Machine-learning estimates, not calculations

Q: What does ML-predicted r2SCAN+rVV10 give for Ho(0001) on top of hexagonal La(0001)?
A: The W_sep is 2.05 J/m2.